These calculated values have been blurred a little, so none is exact

With approximate DFT-HSE06, we obtain for Cd on Ga's site next to a vacancy of Ga in wurtzite GaN (space group P63mc) (remark: Cd_Ga–v_Ga(-4) may not be converged; Cd_Ga–v_Ga can rearrange into a lower defect) a binding energy E_b for (Cd_Ga–V_Ga)^{-4} from Cd_Ga^{-1} + V_Ga^{-3} (energy released on pairing) of -1.24 eV. With approximate DFT-HSE06, we obtain for the (Al_Hf–N_O) defect complex in o-HfO2 (space group Pca21, #29) (remark: Al_Hf–N_O(+4) has rearranged away from the named sites; the host may rearrange around N_O(+5); N_O(+5) may not be converged) a binding energy E_b for (Al_Hf–N_O)^{+4} from Al_Hf^{-1} + N_O^{+5} (energy released on pairing) of 3.54 eV.